These calculated values have been blurred a little, so none is exact

Formula; Space group; System; Theory; Result
SiC; P63mc; vacancy-assisted N on C sites (with V_C) with charge -1, 4H; approximate r2SCAN; diffusion barrier (within the (0 0 1) plane) 4.13 eV
θ-Al2O3; -; S(i)^0; approximate HSE06; migration barrier (along [0 1 0]) 0.09 eV
GaP; F-43m; B interstitial carrying total charge +1, zinc-blende; approximate r2SCAN; energy barrier for diffusion (excluding formation) (in all three dimensions) 0.8 eV
SiO2; P3221; interstitially diffusing P carrying total charge -1, α-quartz; approximate r2SCAN; activation energy for migration (along [0 0 1]) 1.24 eV